Learned estimates of DFT results for possibly hypothetical materials

We ran ML-r2SCAN on the (021) surface of Ca3PbF2 [Cmcm] and found that its surface energy is 0.6 J/m2.
We ran ML-r2SCAN on HgAg2SiTe2O2 (100) [C2] and found that its surface energy is 0.2 J/m2.
We ran ML-r2SCAN on MnMgSc2 (001) [P4/mmm] and found that its surface energy is 1.0 J/m2.
When Be3Co2Si (10-17) [R-3m] is calculated with ML-r2SCAN, the surface energy is 2.1 J/m2.